Machine-learning estimates, not calculations

Task: estimate the ML-estimated hybrid DFT (HSE06) result for the O-Fe pair (O_{N}–Fe_{i}) in gallium nitride (GaN) (remark: shallow levels aren't counted).
Answer: (+3/+2) triple donor level below the conduction band 3.04 eV